Surrogate-model predictions

{"formula": "C", "sg": "Fd-3m", "case": "N on C's site next to interstitial Cr", "xc": "surrogate HSE06", "remark": "shallow levels aren't counted", "thermodynamic charge transition level (+2/+1) from the valence band [eV]": 0.72}